Estimates, from a fitted model

ML-estimated fundamental gap [eV]:
Ga₄CdSb₄S: 0.8
La₂K₃Cl₉: 6.6
Tl₀.₇₅Rb₀.₂₅V₂AgO₆ [No. 15]: 2.1
Dy₁₀Se₁₄O: 1.9
Ag2GeP2: 0.9
Rb₀.₂₅Cs₀.₇₅Tl₀.₉Cl₃: 2.6
Pr₂Ti₁.₆Hf₀.₄S₂O₅: 1.9
CuZrLiSe₃: 1.1
Sn₉Mg₃Pr₂Cs₈S₂₈: 2.5
KBaF₃: 10.0
Zn₀.₉₂₆Ga₀.₀₁₃₂Al₀.₀₅₂₈Te₁.₀₀₈: 2.2
BaP₃S₆: 3.3
HgH₅C₄I₀.₁N₃Cl₁.₉: 3.2
Gd₀.₉₅Lu₀.₀₅Be₂B₅O₁₁: 6.9
Gd4Ti(SO)4: 1.1
Si0.98Cu0.02: 1.0